None of the values below was calculated or measured; each is a machine-learned estimate of what the named method would yield. Some random noise has been added.

Here the separation energy per unit area (after relaxation, impurity kept on the side that minimizes the energy) for In(101)/Mo-ended SrMoO3(001) (cubic perovskite structure) with 5.1 atoms/nm² of B between film and substrate (remark: not checked against measurements) is given by ML-r2SCAN as about 1.0 J/m².
In this work, the relaxed separation energy per unit area for a layer of Pd(111) on a substrate of PdCoO2(01-12) (delafossite structure) with 3.9 atoms/nm² of Cl sandwiched between them (remark: not checked against measurements) at the ML-r2SCAN level is about 0.3 J/m².
The ML-HSE06 data give the pair binding energy for the 1NN complex of interstitial Hf with the F_i defect in Ge (Fd-3m) (remark: all defects neutral) as about 1.5 eV.
We consider amorphous Zr0.7La0.3O1.85 on Si(001) with the F interstitial at the interface (remark: an idealized interface; a learned potential made the glass), for which the ML-r2SCAN segregation energy (best interface site versus semiconductor bulk, negative values favour pile-up) is -1.8 eV.
For the complex binding energy (sum of the two neutral formation energies minus that of the neutral pair) for the Bi-on-As substitution directly beside interstitial Mn in zinc-blende BAs, the ML-HSE06 value is 0.9 eV.
For a system consisting of Bi(0001) on tetragonal zirconia-type ZrO2(101) with C at an areal density of 13.2 nm^-2 trapped beneath the film (remark: not checked against measurements), the ML-r2SCAN work of separation (relaxed, with the impurity staying on whichever surface gives the lower energy) is 0.8 J/m2.
Going by ML-HSE06, the defect-pair binding energy (all species neutral, positive for attraction) for Sc at an interstitial site and the Zr-on-Si substitution in adjacent positions in the Si lattice should be 1.6 eV.
[ML-r2SCAN] The relaxed separation work (lower of the values for leaving the impurity on the film or on the substrate) for the Pd(111)/Zr-ended ZrB2(0001) (aluminium diboride structure) interface with 1.3e15 Cl atoms per square centimetre (remark: not checked against measurements) is about 0.3 J/m².
Turning to a single Pt interstitial at the interface that Si(001) forms with Sc3Si5 (remark: an idealized interface), the ML-r2SCAN interface segregation energy (lowest-energy interface site minus semiconductor bulk site) amounts to -3.45 eV.
Modelling the Ir(001)/Al2O3(0001) (corundum structure) interface after the addition of 8.5 atoms of B per square nanometre (remark: not checked against measurements) with ML-r2SCAN, one finds that the interfacial work of separation is about 1.6 J/m2.
The table lists the ML-HSE06 association energy (energy released on pairing, with all species neutral) for Ni on the Ge sublattice with the B interstitial as its nearest neighbour in germanium as about 2.9 eV.
Modelling In on the Si sublattice at the interface of SiGe(001) with an overlayer of EuSi2 (remark: an idealized interface) with ML-r2SCAN, one finds that the solute segregation energy (energy with the dopant at its preferred interface site less that with it in the semiconductor) is -1.13 eV.
Within ML-r2SCAN, the segregation energy (final minus initial energy as the dopant leaves the semiconductor interior for the best interface site) for an interstitial Nb atom at the boundary between Si(110) and a film of Ta (remark: an idealized interface) comes to about -2.86 eV.
For one Ni atom in place of a host Hf atom in the first coordination shell of the Br_O substitutional defect in monoclinic HfO2 (remark: all defects neutral), ML-HSE06 gives the binding energy as about 6.06 eV.
The ML-HSE06 functional places the association energy (energy released on pairing, with all species neutral) for the nearest-neighbour configuration of Si occupying one As site and Cd at a site normally held by B in BAs at 0.7 eV.
Turning to Ru(0001) in contact with TiSi2(010) (C54 structure) across an interface containing 6.2 atoms of S per square nanometre (remark: not checked against measurements), the ML-r2SCAN work of separation after relaxation amounts to 1.85 J/m².
The predicted pair binding energy (energy of the isolated neutral defects minus that of the neutral pair) for Bi on the Al sublattice in the first coordination shell of Se substituting for N in AlN, using ML-HSE06, is -0.1 eV.
The ML-HSE06 prediction for the trap binding energy (last interstitial only, all species neutral, positive if trapped) of a single Fe interstitial attached to a dopant-vacancy complex of composition Bi3V in Ge is 1.17 eV.
